Approximate values from a learned model for materials that may not exist (not calculations)

Calculations on tetragonal Nb4V8In3CoAs2 in No. 119 with ML-r2SCAN yield a vibrational Helmholtz energy A_vib at 200 K of 16.2 meV per atom. With ML-r2SCAN, we obtain for rhombohedral Zr12CuGeRh10 in No. 160 an elastic stiffness constant C11 of 217 GPa. With ML-r2SCAN, we obtain for LaScPt2Cu in I-4m2 a spectral position of the reflectivity minimum of 503 nm. With ML-r2SCAN, we obtain for DyAuAs in P63mc an unscreened Drude plasma frequency ħω_p of 2.89 eV. With ML-r2SCAN+rVV10, we obtain for HgGe2Bi2 in P4/mbm a daylight transmission at 10 nm thickness of 13.0 %. Calculations on rhombohedral Sr14Hg3As12(11-20) surface in No. 146 (from the bulk band edges) with ML-r2SCAN+rVV10 yield an electron affinity (EA) of 2.49 eV. With ML-r2SCAN + SOC, we obtain for GdTa3MnWO13 in Cmm2 a valence-band spin splitting Δv of 0.26 meV. With ML-r2SCAN, we obtain for rhombohedral InBN2 in No. 160 a vibrational Helmholtz energy A_vib at 600 K of 10 meV per atom.